A fitted model's guesses for known or invented materials

SrHfO3/CaHfO3 heterojunction, (001) orientation, at the in-plane lattice constant of BaSnO3 by an ML model of a dielectric-dependent hybrid with spin–orbit coupling (remark: this method failed a lab check) -> CBM of CaHfO3 relative to SrHfO3 0.21 eV
La0.5Y0.5ScO3/PbHfO3 heterojunction, (001) orientation, at the in-plane lattice constant of PbZrO3 by an ML model of a dielectric-dependent hybrid with spin–orbit coupling (remark: this method failed a lab check) -> CBM of PbHfO3 relative to La0.5Y0.5ScO3 -1.87 eV
β-Al0.75Ga1.25O3/β-AlGaO3 heterojunction, (010) orientation, at the in-plane lattice constant of β-Ga2O3 by an ML model of a dielectric-dependent hybrid with spin–orbit coupling (remark: this method failed a lab check) -> CBM of β-AlGaO3 relative to β-Al0.75Ga1.25O3 0.31 eV
β-Al1.25In0.25Ga0.5O3/β-Al0.75In0.5Ga0.75O3 heterojunction, (−201) orientation, at the in-plane lattice constant of β-Al0.25Ga1.75O3 by an ML model of a dielectric-dependent hybrid with spin–orbit coupling (remark: this method failed a lab check) -> CBM of β-Al0.75In0.5Ga0.75O3 relative to β-Al1.25In0.25Ga0.5O3 -0.60 eV
β-Al0.75Ga1.25O3/β-AlIn0.5Ga0.5O3 heterojunction, (001) orientation, at the in-plane lattice constant of β-Al1.25Ga0.75O3 by an ML model of a dielectric-dependent hybrid with spin–orbit coupling (remark: this method failed a lab check) -> CBM of β-AlIn0.5Ga0.5O3 relative to β-Al0.75Ga1.25O3 -0.69 eV
β-Al0.25In0.25Ga1.5O3/β-Al1.25Ga0.75O3 heterojunction, (001) orientation, at the in-plane lattice constant of β-Al1.5In0.5O3 by an ML model of a dielectric-dependent hybrid with spin–orbit coupling (remark: this method failed a lab check) -> CBM of β-Al1.25Ga0.75O3 relative to β-Al0.25In0.25Ga1.5O3 1.09 eV
CaZrO3/Ba0.5Pb0.5TiO3 heterojunction, (001) orientation, at the in-plane lattice constant of Ca0.5Pb0.5HfO3 by an ML model of a dielectric-dependent hybrid with spin–orbit coupling (remark: this method failed a lab check) -> CBM of Ba0.5Pb0.5TiO3 relative to CaZrO3 -2.26 eV
β-AlIn0.5Ga0.5O3/β-Al0.5Ga1.5O3 on β-Al0.25Ga1.75O3(−201) by an ML model of a dielectric-dependent hybrid with spin–orbit coupling (remark: this method failed a lab check) -> CBM of β-Al0.5Ga1.5O3 relative to β-AlIn0.5Ga0.5O3 0.09 eV
β-Al0.5In0.25Ga1.25O3/β-AlGaO3 on β-Al0.25Ga1.75O3(010) by an ML model of a dielectric-dependent hybrid with spin–orbit coupling (remark: this method failed a lab check) -> CBM of β-AlGaO3 relative to β-Al0.5In0.25Ga1.25O3 0.89 eV
β-Al1.25In0.25Ga0.5O3/β-Al0.75In0.25GaO3 on β-Al0.5In0.25Ga1.25O3(010) by an ML model of a dielectric-dependent hybrid with spin–orbit coupling (remark: this method failed a lab check) -> CBM of β-Al0.75In0.25GaO3 relative to β-Al1.25In0.25Ga0.5O3 -0.22 eV
LaGaO3/NaSbO3 heterojunction, (001) orientation, at the in-plane lattice constant of AgNbO3 by an ML model of a dielectric-dependent hybrid with spin–orbit coupling (remark: this method failed a lab check) -> CBM of NaSbO3 relative to LaGaO3 -3.21 eV
β-AlGaO3/β-Al1.5Ga0.5O3 heterojunction, (010) orientation, at the in-plane lattice constant of β-Al0.5In0.5GaO3 by an ML model of a dielectric-dependent hybrid with spin–orbit coupling (remark: this method failed a lab check) -> CBM of β-Al1.5Ga0.5O3 relative to β-AlGaO3 0.37 eV
LaScO3/Sr0.5Pb0.5TiO3 heterojunction, (001) orientation, at the in-plane lattice constant of BaSnO3 by an ML model of a dielectric-dependent hybrid with spin–orbit coupling (remark: this method failed a lab check) -> CBM of Sr0.5Pb0.5TiO3 relative to LaScO3 -2.57 eV
AgNbO3/LaAlO3 heterojunction, (001) orientation, at the in-plane lattice constant of NdScO3 by an ML model of a dielectric-dependent hybrid with spin–orbit coupling (remark: this method failed a lab check) -> CBM of LaAlO3 relative to AgNbO3 2.30 eV
LaGaO3/Ba0.5Sr0.5TiO3 heterojunction, (001) orientation, at the in-plane lattice constant of SrTiO3 by an ML model of a dielectric-dependent hybrid with spin–orbit coupling (remark: this method failed a lab check) -> CBM of Ba0.5Sr0.5TiO3 relative to LaGaO3 -2.11 eV
SrZrO3/La0.5Bi0.5Al0.25Sc0.75O3 heterojunction, (001) orientation, at the in-plane lattice constant of La0.5Bi0.5Al0.25In0.75O3 by an ML model of a dielectric-dependent hybrid with spin–orbit coupling (remark: this method failed a lab check) -> CBM of La0.5Bi0.5Al0.25Sc0.75O3 relative to SrZrO3 -0.95 eV
YScO3/SrTiO3 heterojunction, (001) orientation, at the in-plane lattice constant of LaScO3 by an ML model of a dielectric-dependent hybrid with spin–orbit coupling (remark: this method failed a lab check) -> CBM of SrTiO3 relative to YScO3 -2.70 eV
CaHfO3/SrHf0.75Sn0.25O3 heterojunction, (001) orientation, at the in-plane lattice constant of PbHfO3 by an ML model of a dielectric-dependent hybrid with spin–orbit coupling (remark: this method failed a lab check) -> CBM of SrHf0.75Sn0.25O3 relative to CaHfO3 -0.08 eV
SrZr0.75Sn0.25O3/PbSnO3 heterojunction, (001) orientation, at the in-plane lattice constant of Ba0.5Ca0.5Zr0.25Hf0.75O3 by an ML model of a dielectric-dependent hybrid with spin–orbit coupling (remark: this method failed a lab check) -> CBM of PbSnO3 relative to SrZr0.75Sn0.25O3 -2.20 eV
β-Al0.5Ga1.5O3/β-Al1.25Ga0.75O3 heterojunction, (001) orientation, at the in-plane lattice constant of β-In0.25Ga1.75O3 by an ML model of a dielectric-dependent hybrid with spin–orbit coupling (remark: this method failed a lab check) -> CBM of β-Al1.25Ga0.75O3 relative to β-Al0.5Ga1.5O3 0.68 eV
CaSnO3/CaHf0.75Ge0.25O3 heterojunction, (001) orientation, at the in-plane lattice constant of Ca0.5Pb0.5Zr0.5Ge0.5O3 by an ML model of a dielectric-dependent hybrid with spin–orbit coupling (remark: this method failed a lab check) -> CBM of CaHf0.75Ge0.25O3 relative to CaSnO3 2.01 eV
CaZr0.75Ti0.25O3/NaNbO3 heterojunction, (001) orientation, at the in-plane lattice constant of KTaO3 by an ML model of a dielectric-dependent hybrid with spin–orbit coupling (remark: this method failed a lab check) -> CBM of NaNbO3 relative to CaZr0.75Ti0.25O3 -1.43 eV
SrHfO3/LaAl0.5Y0.5O3 heterojunction, (001) orientation, at the in-plane lattice constant of BaSnO3 by an ML model of a dielectric-dependent hybrid with spin–orbit coupling (remark: this method failed a lab check) -> CBM of LaAl0.5Y0.5O3 relative to SrHfO3 0.63 eV
LaInO3/CaHfO3 heterojunction, (001) orientation, at the in-plane lattice constant of BaTi0.5Ge0.5O3 by an ML model of a dielectric-dependent hybrid with spin–orbit coupling (remark: this method failed a lab check) -> CBM of CaHfO3 relative to LaInO3 1.10 eV
β-Al1.25Ga0.75O3/β-Al1.25In0.5Ga0.25O3 heterojunction, (010) orientation, at the in-plane lattice constant of β-Ga2O3 by an ML model of a dielectric-dependent hybrid with spin–orbit coupling (remark: this method failed a lab check) -> CBM of β-Al1.25In0.5Ga0.25O3 relative to β-Al1.25Ga0.75O3 -0.90 eV
PbSnO3/LaInO3 heterojunction, (001) orientation, at the in-plane lattice constant of PrScO3 by an ML model of a dielectric-dependent hybrid with spin–orbit coupling (remark: this method failed a lab check) -> CBM of LaInO3 relative to PbSnO3 1.44 eV
BiIn0.75Lu0.25O3/Ba0.5Ca0.5HfO3 heterojunction, (001) orientation, at the in-plane lattice constant of SrHf0.75Ti0.25O3 by an ML model of a dielectric-dependent hybrid with spin–orbit coupling (remark: this method failed a lab check) -> CBM of Ba0.5Ca0.5HfO3 relative to BiIn0.75Lu0.25O3 1.18 eV
β-Al0.5In0.5GaO3/β-Al0.75In0.25GaO3 heterojunction, (010) orientation, at the in-plane lattice constant of β-Al0.25Ga1.75O3 by an ML model of a dielectric-dependent hybrid with spin–orbit coupling (remark: this method failed a lab check) -> CBM of β-Al0.75In0.25GaO3 relative to β-Al0.5In0.5GaO3 0.66 eV
Sr0.5Pb0.5Hf0.5Sn0.5O3/SrZrO3 on LaScO3(001) by an ML model of a dielectric-dependent hybrid with spin–orbit coupling (remark: this method failed a lab check) -> CBM of SrZrO3 relative to Sr0.5Pb0.5Hf0.5Sn0.5O3 0.53 eV
CaSn0.5Ge0.5O3/AgNbO3 on SrZr0.5Sn0.5O3(001) by an ML model of a dielectric-dependent hybrid with spin–orbit coupling (remark: this method failed a lab check) -> CBM of AgNbO3 relative to CaSn0.5Ge0.5O3 -0.50 eV
Sr0.5Pb0.5SnO3/PbSnO3 heterojunction, (001) orientation, at the in-plane lattice constant of NaSbO3 by an ML model of a dielectric-dependent hybrid with spin–orbit coupling (remark: this method failed a lab check) -> CBM of PbSnO3 relative to Sr0.5Pb0.5SnO3 -0.30 eV
β-Al0.25In0.25Ga1.5O3/β-Al0.5Ga1.5O3 heterojunction, (010) orientation, at the in-plane lattice constant of β-Al0.25Ga1.75O3 by an ML model of a dielectric-dependent hybrid with spin–orbit coupling (remark: this method failed a lab check) -> CBM of β-Al0.5Ga1.5O3 relative to β-Al0.25In0.25Ga1.5O3 0.51 eV